Machine-learning estimates, not calculations

compound, functional, remark, work of separation per unit area [J/m^2]
Fm-3m NbC(100) on Fm-3m Ca(111), estimated r²SCAN+rVV10, -, 1.7
orthorhombic CoGe₂(111) deposited on cubic MgSe(100), estimated r²SCAN+rVV10, this method failed a lab check: work of separation, 0.5